Estimates for ideal, clean interfaces

{"compound": "Ti9Se2 (010) with a Nb3Si2 (100) overlayer", "method": "estimated r2SCAN+rVV10", "ideal work of separation [J/m²]": 4.4}
{"compound": "P63/mmc Ti2GaN(10-11) on P63/mmc Ti2GaC(0001)", "method": "estimated r2SCAN+rVV10", "ideal work of separation [J/m²]": 4.06}
{"compound": "Bi (0001) deposited on Zr-terminated ZrB2 (0001)", "method": "estimated r2SCAN+rVV10", "remark": "this method has passed no lab check, and failed one on pairs that react", "ideal work of separation [J/m²]": 1.74}
{"compound": "R-3m Ba2NF(10-14) on P-4m2 AlGaAs2(001) [zincblende (100)]", "method": "estimated r2SCAN+rVV10", "ideal work of separation [J/m²]": 1.38}